Properties predicted by machine learning:

Within ML-DFT-r2SCAN, K4FeTe3 (R32) is found to have a ΔE_f of -0.94 eV atom⁻¹.

Within ML-r²SCAN+rVV10, amorphous Y51As10Te34Se5 (remark: a learned potential made the glass) is found to have a formation energy per atom of -1.29 eV atom⁻¹.

KLiBi2Mg2Si2O8F4 (I41/acd) was studied in ML-DFT-HSE06, where its estimated band gap equals 4.91 eV.

amorphous Hf86Y14 oxynitride with 60% N was studied in ML-r²SCAN with HSE06's shift (remark: a learned potential made the glass; this method failed a lab check), where its estimated Tauc band gap equals 3.05 eV.

The (001) surface of InZr2Se4 (P2/m) was studied in ML-DFT-r2SCAN, where its work function equals 3.79 eV.

Within ML-r²SCAN+rVV10 with HSE06 band edges, a tetragonal tantalum dioxide (100)/Te2SeO7 (110) (Pmn2_1) stack (remark: this method failed a lab check) is found to have an electron Schottky barrier of 1.54 eV.

A neutral vacancy on the tellurium sublattice in MgSnTe2 (Pnma) (μ_Te at the Te-rich limit) was studied in ML-HSE06+D3, where its formation energy equals 2.53 eV.

Within ML-DD-RSH-CAM, a substitutional selenium impurity at the chlorine site in WO2Cl2 (Pmc2_1) (remark: further charges may be stable) is found to have a transition level ε(0/-1) measured from the VBM of 3.47 eV.